Machine-learning estimates, not calculations

Sb (0001)/layered boron nitride-structured BN (0001) by ML-estimated r2SCAN+rVV10 (remark: this method failed its lab check) -> reversible work per unit area to separate the interface into two free surfaces 0.24 J m⁻²